Read every value below as a machine-learned estimate of what the stated method would give, not as a calculation or measurement. Some random noise has been added.

In the case of the Zn interstitial at the interface between Sc5Sn3 (relaxed from COD 8104090) and Si(001) (remark: an idealized interface), the interface segregation energy from surrogate r2SCAN is -1.9 eV.
Our surrogate r2SCAN estimate of the minimum segregation energy (interface minus semiconductor interior, at the most favourable site) for a single N atom replacing Si at the buried interface of Zr5Ge3-covered Si(111) (remark: an idealized interface) is about -2.58 eV.
In surrogate r2SCAN, the solute segregation energy (energy with the dopant at its preferred interface site less that with it in the semiconductor) associated with interstitial vanadium where TiGe2 meets SiGe(001) (remark: an idealized interface) is -1.9 eV.
If you need the dopant segregation energy (positive if the dopant prefers the semiconductor interior to every interface site) for a single Se atom replacing Si in the interfacial region of CoSi/SiGe(001) (remark: an idealized interface), surrogate r2SCAN gives -2.2 eV.
